Surrogate-model predictions

estimated HSE06 predicts that Hf on the O site paired with Nb replacing Hf in monoclinic HfO2 [P2_1/c, monoclinic] (remark: shallow levels aren't counted) has a (−/0) defect level above the top of the valence band of 4.35 eV.